| Compound | Method | Remark | φBn [eV] |
|---|---|---|---|
| Mg2Cu on ZnTe(001) | ML-r2SCAN with HSE06 band edges | this method failed a lab check | 0.8 |